SrGeO3/KTaO3 heterojunction, pseudomorphic on NdYO3(001) by an ML model of a dielectric-dependent hybrid + spin-orbit coupling (remark: this method failed a lab check) -> conduction-band edge of KTaO3 above that of SrGeO3 1.32 eV
OsZr2O6(101) (Pmma) by an ML model of the study of adsorption in HSE06+D4 (starting from r2SCAN+rVV10's structures) -> adsorption energy E_ads of CO calculated using HSE06 with the D4 dispersion correction -1.92 eV